Estimates from a network trained on simulations.

formula  symmetry  system  method  remark  (+1/0) charge transition level above the VBM [eV]
BiCoSe  #198  nitrogen-for-selenium substitution  ML-DFT-HSE06  further charges may be stable  0.36
LaTa₃O₉  #12  silicon-for-tantalum substitution  ML-r²SCAN with HSE06 band edges  further charges may be stable  0.81
AlP  #225  selenium-for-phosphorus substitution  ML-DFT-HSE06  further charges may be stable  0.85
Sr₂Sn  #62  yttrium-for-strontium substitution  ML-DFT-HSE06  further charges may be stable  0.59